orthorhombic Al$_{2}$C$_{2}$GaN$_{3}$Si$_{2}$ (0 1 0) (Imm2) by ML-DFT-r2SCAN => ionisation energy 4.93 eV
orthorhombic MnO$_{4}$Pd (0 1 1) (Cccm) by ML-DFT-r2SCAN => ionisation energy 7.03 eV
Sr2SnO2S2 (C2/m), (31-1) surface by ML-DFT-r2SCAN => ionisation energy 5.17 eV
La6Al11NbO28 (C2), (11-1) surface by ML-DFT-r2SCAN => ionisation energy 6.09 eV
monoclinic AlCdCuS$_{3}$ (0 1 0) (Cm) by ML-DFT-r2SCAN => ionisation energy 5.34 eV
TeAs2O4 (P21/c), (011) surface by ML-DFT-r2SCAN => ionisation energy 6.04 eV
GdBiO3 (P21/m), (113) surface by ML-DFT-r2SCAN => ionisation energy 5.17 eV
RaSnSe2 (Cmc21), (100) surface by ML-r2SCAN+rVV10 => ionisation energy 4.37 eV
monoclinic ordered Zn$_{2}$W$_{0.875}$Mo$_{0.125}$O$_{4}$ (2 0 1) (C2) by ML-r2SCAN+U+rVV10 => ionisation energy 5.42 eV
tetragonal Cl$_{2}$IK$_{7}$O$_{2}$ (2 1 1) (I4/mmm) by ML-DFT-r2SCAN => ionisation energy 2.39 eV
YScSe3 (Pnma), (100) surface by ML-r2SCAN+rVV10 => ionisation energy 5.97 eV
orthorhombic CoMg$_{14}$O$_{16}$V (1 1 1) (Pmmm) by ML-r2SCAN+U => ionisation energy 2.85 eV
Zn2SiTe4 (I-4), (100) surface by ML-r2SCAN+rVV10 => ionisation energy 5.18 eV
triclinic AlO$_{8}$RbSi$_{3}$ (0 0 1) (P$\bar{1}$) by ML-DFT-r2SCAN => ionisation energy 6.08 eV
tetragonal CeO$_{4}$Th (1 1 2) (I4$_{1}$/amd) by ML-DFT-r2SCAN => ionisation energy 6.36 eV
BiIr₂SbS₂ (No. 4), (102̄) slab by ML-DFT-r2SCAN => ionisation energy 4.85 eV
triclinic C$_{10}$H$_{10}$N$_{4}$O (0 1 0) (P$\bar{1}$) by ML-r2SCAN+U => ionisation energy 5.46 eV
cubic Cr$_{4}$FeMgO$_{8}$ (2 1 0) (F$\bar{4}$3m) by ML-r2SCAN+U => ionisation energy 4.17 eV
GeZr2O6 (Pbcn), (001) surface by ML-DFT-r2SCAN => ionisation energy 7.61 eV
MgVO(AsO4) (P212121), (001) surface by ML-DFT-r2SCAN => ionisation energy 5.49 eV
Ni2Fe2Hf2O9 (P-3c1), (0001) surface by ML-r2SCAN+U => ionisation energy 5.56 eV
orthorhombic lead zinc vanadate hydroxide (0 0 1) (P2$_{1}$2$_{1}$2$_{1}$) by ML-r2SCAN+U => ionisation energy 6.75 eV
orthorhombic Ag$_{4}$Al$_{2}$BGaS$_{8}$ (1 2 0) (Pmn2$_{1}$) by ML-DFT-r2SCAN => ionisation energy 5.80 eV
tetragonal AuO$_{4}$Re (1 0 0) (I$\bar{4}$) by ML-r2SCAN+U+rVV10 => ionisation energy 7.42 eV